* (0001)-oriented La2Pd3Cu surface (space group #166): ML-r²SCAN work function φ 2.60 eV